Formula, Space group, Case, Theory, Remark, Result
FeAsS, P21/c, "Br on S's site, in the growth that favours it most", ML-r2SCAN with HSE06 band edges, further charges may be stable, formation energy for EF in the middle of the band gap 2.2 eV
α-PbO2-type magnesium fluoride, -, "substitutional zinc on the magnesium site, at the chemical potential limit most favorable to the defect", ML-r2SCAN with HSE06 band edges, further charges may be stable, formation energy for EF in the middle of the band gap 0.2 eV
Cs2Na4Be2O5, No. 136, "vacancy on the beryllium sublattice, at the chemical potential limit most favorable to the defect", ML-r2SCAN with HSE06 band edges, further charges may be stable, formation energy for EF in the middle of the band gap 1.4 eV
Ba3SrZn2W2O12, No. 160, "substitutional zirconium on the zinc site, at the chemical potential limit most favorable to the defect", ML-r2SCAN with HSE06 band edges, further charges may be stable, formation energy for EF in the middle of the band gap -2.0 eV
Ca2BiF, No. 14, "substitutional oxygen on the fluorine site, at the chemical potential limit most favorable to the defect", ML-r2SCAN+rVV10 with HSE06 band edges, further charges may be stable, formation energy for EF in the middle of the band gap 0.3 eV
barium zinc fluoride, No. 36, "substitutional oxygen on the fluorine site, at the chemical potential limit most favorable to the defect", ML-r2SCAN with HSE06 band edges, further charges may be stable, formation energy for EF in the middle of the band gap 1.1 eV
BaSrLaAlSe5, Fmmm, "Se vacancy, in the growth that favours it most", ML-r2SCAN+rVV10 with HSE06 band edges, further charges may be stable, formation energy for EF in the middle of the band gap 0.3 eV
Na6SeS5, No. 150, "substitutional magnesium on the sodium site, at the chemical potential limit most favorable to the defect", ML-r2SCAN+rVV10 with HSE06 band edges, further charges may be stable, formation energy for EF in the middle of the band gap 0.6 eV
CsLaZnTe3, No. 63, substitutional magnesium on the zinc site, "an ML model of the study of a defect (r2SCAN, against HSE06's band edges, with one trapped carrier's self-interaction removed)", further charges may be stable, "defect formation energy E_f (EF at midgap, most favorable chemical potentials) 0.0 eV"
vanadium(V) oxide, No. 62, substitutional manganese on the vanadium site, "an ML model of the study of a defect (r2SCAN+rVV10, against HSE06's band edges)", further charges may be stable, "defect formation energy E_f (EF at midgap, most favorable chemical potentials) 1.7 eV"
Ra2Nd2Si5O15, No. 15, "native radium interstitial, at the chemical potential limit most favorable to the defect", ML-r2SCAN with HSE06 band edges, further charges may be stable, formation energy for EF in the middle of the band gap 1.5 eV
lanthanum tantalate, No. 14, "substitutional fluorine on the oxygen site, at the chemical potential limit most favorable to the defect", ML-r2SCAN with HSE06 band edges, further charges may be stable, formation energy for EF in the middle of the band gap -1.3 eV